melt-quenched amorphous Ti17Mg14.1Pb10.4O58.5; ML-r2SCAN+rVV10 (remark: a learned potential made the glass); density: 5.27 g/cm³
Ag4Cd4O9Te3Tl4 (P-3m1); ML-r2SCAN (remark: without LO-TO splitting); top optical phonon: 559 cm⁻¹